Ga<sub>2</sub>Ta (space group P6<sub>2</sub>22), (11-20) surface; ML-r2SCAN; surface energy σ 1.59 J/m²
CuCd8Cs15Br32 (space group Cm), (010) surface; ML-r2SCAN; surface energy σ 0.12 J/m²
V<sub>2</sub>InSe<sub>5</sub> (space group Cmcm), (112) surface; ML-r2SCAN; surface energy σ 0.26 J/m²
GaMoRh<sub>2</sub> (space group I4/mmm), (101) surface; ML-r2SCAN; surface energy σ 2.27 J/m²
Sc2Cr3In (space group P-3m1), (0001) surface; ML-r2SCAN; surface energy σ 1.52 J/m²
FrZn3F9 (space group P6/mmm), (10-11) surface; ML-r2SCAN; surface energy σ 0.48 J/m²
C<sub>16</sub>H<sub>14</sub>CdN<sub>4</sub>O<sub>2</sub>Se<sub>2</sub> (space group P2<sub>1</sub>/c), (11-1) surface; ML-r²SCAN+rVV10; surface energy σ 0.16 J/m²
Ga<sub>4</sub>FeTc<sub>3</sub> (space group P4/mmm), (100) surface; ML-r2SCAN; surface energy σ 1.59 J/m²